| compound | symmetry | functional | result |
|---|---|---|---|
| Sn4Cu33Mg21 | F-43m, No. 216 | ML-DFT (r2SCAN) | elastic constant (C11) 150 GPa |
| Re(0001) on Sr-terminated SrZrO3(101) | - | ML-r2SCAN+rVV10 | spacing 2.50 Å |
| Au2Rh3V3Nb2Ti5Ta5 | P3m1, No. 156 | ML-DFT (r2SCAN) | elastic constant (C44) 68.8 GPa |
| NaO3Ti6Ta4NS25 | P3, No. 143 | ML-DFT (r2SCAN) | density 3.70 g/cm³ |
| ordered Cd0.5Zn0.5S | Pmc21, No. 26 | ML-DFT (r2SCAN) | largest shear thickness coupling k2 2.8 % |
| AlVSr3 | Cmcm, No. 63 | ML-r2SCAN+rVV10 | colour CIELAB (L*) 76.9 |
| Zn2AlSbO6 | Pnma | ML-r2SCAN + SOC | valence spin splitting 0.00 meV |
| SnCa2Se4 | Pnma, No. 62 | ML-hybrid DFT (HSE06) | net moment 0.000 μB per atom |